Machine-learning estimates, not calculations

With ML-DFT-HSE06, we obtain for interstitial Na next to interstitial Cu in monoclinic HfO$_{2}$ (space group #14) (remark: shallow levels aren't counted) a transition level above valence band (-1/-2) of 5.67 eV.